Rough figures, taken from calculations and perturbed at random

Calculations on a substitutional boron impurity at the beryllium site (B_Be) in wurtzite BeO with approximate HSE06 hybrid DFT yield a transition level below conduction band (-1/-3) of 1.2 eV.
Calculations on the vacancy-zinc pair (Va_N–Zn_Al) in Al1 N1 with approximate HSE06 hybrid DFT (remark: at or just beyond a band edge in HSE06) yield a transition level below conduction band (-2/-3) of 0.18 eV.
With approximate HSE06 hybrid DFT, we obtain for the copper-zirconium pair (Cu_i–Zr_Si) in low quartz (SiO2) (remark: the host may rearrange around Zr_Si–Cu_i(-1)) a transition level below conduction band (+1/-1) of 2.38 eV.
Calculations on the carbon-aluminum pair (C_Si–Al_Si) in zinc-blende SiC with approximate HSE06 hybrid DFT yield a transition level below conduction band (0/-1) of 1.87 eV.